Surrogate-model predictions for real and hypothetical materials

Compound & Method & Remark & Result \\
\hline
LaLuO$_3$/Sr$_x$Pb$_{1-x}$HfO$_3$ (x = 0.5) heterojunction grown on Ca$_{0.5}$Pb$_{0.5}$HfO$_3$(001) & an ML model of a dielectric-dependent hybrid with spin–orbit coupling & this method failed a lab check & conduction-band edge of Sr$_{0.5}$Pb$_{0.5}$HfO$_3$ above that of LaLuO$_3$ -2.2 eV \\
SrHfO3/Sr0.5Ca0.5HfO3 on BaSn0.5Ge0.5O3(001) & an ML model of a dielectric-dependent hybrid with spin–orbit coupling & this method failed a lab check & conduction-band edge of Sr$_{0.5}$Ca$_{0.5}$HfO$_3$ above that of SrHfO$_3$ 0.1 eV \\
β-(Al$_x$Ga$_{1-x}$)$_2$O$_3$ (x = 0.75)/β-(In$_x$Ga$_{1-x}$)$_2$O$_3$ (x = 0.125) heterojunction grown on β-Al$_{0.75}$Ga$_{1.25}$O$_3$(010) & an ML model of a dielectric-dependent hybrid with spin–orbit coupling & this method failed a lab check & conduction-band edge of β-In$_{0.25}$Ga$_{1.75}$O$_3$ above that of β-Al$_{1.5}$Ga$_{0.5}$O$_3$ -1.8 eV \\
SrZrO$_3$/La$_{0.5}$Y$_{0.5}$Sc$_{0.75}$In$_{0.25}$O$_3$ heterojunction grown on LaInO$_3$(001) & an ML model of a dielectric-dependent hybrid with spin–orbit coupling & this method failed a lab check & conduction-band edge of La$_{0.5}$Y$_{0.5}$Sc$_{0.75}$In$_{0.25}$O$_3$ above that of SrZrO$_3$ 0.8 eV \\
β-Al$_x$In$_{1-x}$GaO$_3$ (x = 0.5)/β-AlIn$_x$Ga$_{1-x}$O$_3$ (x = 0.5) heterojunction grown on β-Al$_{1.5}$In$_{0.25}$Ga$_{0.25}$O$_3$(010) & an ML model of a dielectric-dependent hybrid with spin–orbit coupling & this method failed a lab check & conduction-band edge of β-AlIn$_{0.5}$Ga$_{0.5}$O$_3$ above that of β-Al$_{0.5}$In$_{0.5}$GaO$_3$ 0.1 eV \\
KTaO3/Ba0.5Pb0.5HfO3 on SrTiO3(001) & an ML model of a dielectric-dependent hybrid with spin–orbit coupling & this method failed a lab check & conduction-band edge of Ba$_{0.5}$Pb$_{0.5}$HfO$_3$ above that of KTaO$_3$ 0.8 eV \\
NaSbO$_3$/KTaO$_3$ heterojunction grown on LSAT(001) & an ML model of a dielectric-dependent hybrid with spin–orbit coupling & this method failed a lab check & conduction-band edge of KTaO$_3$ above that of NaSbO$_3$ 0.9 eV \\
Ca0.5Pb0.5TiO3/PbZr0.25Ti0.75O3 on KTaO3(001) & an ML model of a dielectric-dependent hybrid with spin–orbit coupling & this method failed a lab check & conduction-band edge of PbZr$_{0.25}$Ti$_{0.75}$O$_3$ above that of Ca$_{0.5}$Pb$_{0.5}$TiO$_3$ -0.1 eV \\
PbSn$_x$Ti$_{1-x}$O$_3$ (x = 0.5)/Sr$_x$Pb$_{1-x}$SnO$_3$ (x = 0.5) heterojunction grown on PrScO$_3$(001) & an ML model of a dielectric-dependent hybrid with spin–orbit coupling & this method failed a lab check & conduction-band edge of Sr$_{0.5}$Pb$_{0.5}$SnO$_3$ above that of PbSn$_{0.5}$Ti$_{0.5}$O$_3$ -0.1 eV \\
β-(Al$_x$Ga$_{1-x}$)$_2$O$_3$ (x = 0.75)/β-Al$_{1.25}$In$_{0.25}$Ga$_{0.5}$O$_3$ heterojunction grown on β-Al$_{0.5}$In$_{0.5}$GaO$_3$(010) & an ML model of a dielectric-dependent hybrid with spin–orbit coupling & this method failed a lab check & conduction-band edge of β-Al$_{1.25}$In$_{0.25}$Ga$_{0.5}$O$_3$ above that of β-Al$_{1.5}$Ga$_{0.5}$O$_3$ -0.6 eV \\
SrSnO$_3$/LaScO$_3$ heterojunction grown on PbTiO$_3$(001) & an ML model of a dielectric-dependent hybrid with spin–orbit coupling & this method failed a lab check & conduction-band edge of LaScO$_3$ above that of SrSnO$_3$ 2.4 eV \\
KNbO$_3$/SrGe$_x$Sn$_{1-x}$O$_3$ (x = 0.25) heterojunction grown on AgNbO$_3$(001) & an ML model of a dielectric-dependent hybrid with spin–orbit coupling & this method failed a lab check & conduction-band edge of SrGe$_{0.25}$Sn$_{0.75}$O$_3$ above that of KNbO$_3$ 0.9 eV \\